# Surrogate-model predictions for known or invented materials (not simulated directly)

ML-r²SCAN run on Mg6Ga6Pd5Ru2C5 (Cmmm) finished: reflectance at 633 nm = 51.1 %
ML-r²SCAN run on Ga1 Sc1 Zn1 (P63/mmc, #194) finished: Fermi-surface rms average of vF = 5.11 ×10⁵ m/s
ML-r²SCAN run on Al1 Ca2 Mg1 S2 (R3, #146) finished: Poisson ratio (ν) = 0.258
ML-r²SCAN run on Hg1 O4 Y2 (C2/m, #12) finished: polaron mass for electrons = 2.58 m_0